| Formula | Space group | System | Functional | Remark | Result |
|---|---|---|---|---|---|
| Y14Zr3Al6Pt4 | C2 | - | ML-r2SCAN meta-GGA | - | formation enthalpy -0.64 eV atom⁻¹ |
| double perovskite Sr2ScSbO6 | P21/c | - | ML-r2SCAN meta-GGA | - | predicted VBM–CBM gap 4.67 eV |
| amorphous As81La19 oxide | - | - | ML-r2SCAN meta-GGA | a learned potential made the glass | ΔEf -2.14 eV atom⁻¹ |
| YPtSc | P-62m | - | ML-r2SCAN meta-GGA | - | incompressibility 95 GPa |
| BiOI monolayer on a 1T-TaS2 electrode | - | - | ML-r2SCAN+rVV10 with HSE06 band edges | this method failed a lab check | Schottky barrier Φn 0.45 eV |
| LaNb3O9 | Pnma | lanthanum vacancy diffusion, ion charge: 3, path: the easiest | ML-HSE06 on a learned potential's paths | - | Em 3.34 eV |
| Y2ZnSi2 | P4/mbm | (201) surface | ML-GGA-PBEsol | - | surface energy γ 1.32 J m⁻² |
| NaY2RuO6 | P21/c | sodium–yttrium anti-site defect pair, charge: 0 | ML-r2SCAN meta-GGA | - | defect formation energy E_form of a closely spaced antisite pair 1.01 eV |
| Ag2SiTe3 | Cmc21 | - | ML-r2SCAN and r2SCAN+rVV10 | - | optical dielectric constant 10.3 |
| Y6As2P3Se | C2/m | - | ML-r2SCAN meta-GGA | - | electron-phonon resistivity at 300 K 17.9 uOhm cm |
| Tl2CoF4 | C2/m | - | ML-HSE06 hybrid DFT | - | optical dielectric constant 3.34 |
| Tb4ZrGa12 | Im-3m | - | ML-r2SCAN meta-GGA | - | incompressibility 84 GPa |
| amorphous Mg62Na38 oxide | - | - | ML-r2SCAN+rVV10 | a learned potential made the glass | modulus of elasticity 78 GPa |
| V2Cd2PdO9 | Cmce | - | ML-r2SCAN meta-GGA | - | conduction-band effective mass 3.3 m_e |
| Sc3In6GaN10 | P-4m2 | - | ML-r2SCAN meta-GGA | without LO-TO splitting | maximum zone-center phonon frequency (no LO-TO splitting) 675 cm⁻¹ |
| Ag3GaI4 | Cm | Ga vacancy | ML-r2SCAN+rVV10 with HSE06 band edges | further charges may be stable | trap level Et − Ev (0/+) 0.20 eV |
| ZrPtIr(001) | Imma | - | an ML model of the study of adsorption in HSE06+D4 (starting from r2SCAN's structures) | - | adsorption energy of hydrogen from HSE06 with the D4 dispersion correction -1.01 eV |
| Y3PO3 | C2/m | - | ML-r2SCAN meta-GGA | - | predicted VBM–CBM gap 1.42 eV |
| zinc (Zn) | Fd-3m | dilute Ge impurity | ML-r2SCAN meta-GGA | - | impurity solution energy relative to its pure element 0.58 eV |
| Y0.5Bi0.5InO3/PbTiO3 heterojunction, pseudomorphic on Sr0.5Ca0.5Zr0.75Ti0.25O3(001) | - | - | an ML model of a dielectric-dependent hybrid with spin–orbit coupling | this method failed a lab check | conduction band offset ΔEc (positive if lower in Y0.5Bi0.5InO3) -1.57 eV |
| TiHfO4 | P2/c | Hf vacancy | ML-HSE06 hybrid DFT | further charges may be stable | trap level Et − Ev (-/0) 1.49 eV |
| lithium orthoantimonate (Li3SbO4) | P2/c | chlorine substituting for oxygen | ML-r2SCAN with HSE06 band edges | further charges may be stable | trap level Et − Ev (-/0) 4.23 eV |
| Y3Zn5Ru2Rh9 | P63/mmc | - | ML-r2SCAN meta-GGA | - | formation enthalpy -0.49 eV atom⁻¹ |
| calcium orthostannate (Ca2SnO4) | Cm | (221) surface | ML-RPBE | - | hydrogen adsorption energy calculated with the RPBE functional -0.17 eV |
| MoSi2N4 monolayer on a Co(10-10) electrode | - | - | ML-r2SCAN+rVV10 | - | unrelaxed W_sep 0.55 J m⁻² |
| Zr9Sc2In9Ni2 | P-3m1 | - | ML-r2SCAN meta-GGA | - | incompressibility 97 GPa |
| Na3Sr3SbAs2 | P-62m | - | ML-r2SCAN+rVV10 | - | shear modulus μ 27.6 GPa |
| a-Al0.73Mg0.27O1.365 | - | - | an ML model of a learned potential | - | mass density (ρ) 2.87 g/cm^3 |
| AlP0.625Sb0.375/Si0.28125Ge0.59375Sn0.125 on Si0.625Ge0.375(001) | - | - | ML-HSE06 with spin–orbit coupling | this method failed a lab check | conduction band offset ΔEc (positive if lower in AlP0.625Sb0.375) 0.19 eV |
| Na2CaGeS4 | Pmn21 | - | ML-r2SCAN meta-GGA | - | hole effective mass mh* 1.88 m_e |
| Mo(110) on LaGaO3(010) | - | - | ML-r2SCAN+rVV10 with HSE06 band edges | - | Schottky barrier Φn 2.11 eV |
| F-43m NbFeSb(110) on F-43m BN(110) | - | - | ML-r2SCAN+rVV10 with HSE06 band edges | - | valence band offset ΔEv (positive if lower in BN) 2.08 eV |